# Output of a DFT surrogate

| formula | space group | case | method | work function φ [eV] |
|---|---|---|---|---|
| Pd5Cd4Al | P4/mmm | (215) facet | ML-r2SCAN meta-GGA | 4.38 |